Machine-learning estimates, not calculations

surrogate r2SCAN+rVV10 predicts that P63/mmc Ti(10-11) on P63/mmc Lu(10-11) has an interfacial work of separation of 3.14 J/m^2.

surrogate r2SCAN+rVV10 predicts that I4/m Nb5Te4(110) on a P42/mnm IrO2(110) substrate has an interfacial work of separation of 1.92 J/m^2.

surrogate r2SCAN+rVV10 gives P-3m1 Mg3Nb6O11(10-10) on a Pnma MoO3(100) substrate an interfacial work of separation of 1.93 J/m^2.

surrogate r2SCAN+rVV10 gives P4/mmm MnPt(001) on a P-43m Cu3TaS4(100) substrate (remark: this method failed a lab check: work of separation) an interfacial work of separation of 1.66 J/m^2.

surrogate r2SCAN+rVV10 predicts that R3m NiS(11-20) on a Fm-3m CdO(100) substrate (remark: this method failed a lab check: work of separation) has an interfacial work of separation of 0.63 J/m^2.

surrogate r2SCAN+rVV10 gives Pm-3m ThRh3(111) on a P42/mnm TaO2(100) substrate an interfacial work of separation of 2.4 J/m^2.

surrogate r2SCAN+rVV10 gives P63/mmc Tc(0001) on a P63/mmc Ti(0001) substrate an interfacial work of separation of 5.37 J/m^2.

surrogate r2SCAN+rVV10 predicts that I4/mmm XeF2(101) on a Pcca BiGaO3(001) substrate has an interfacial work of separation of 0.49 J/m^2.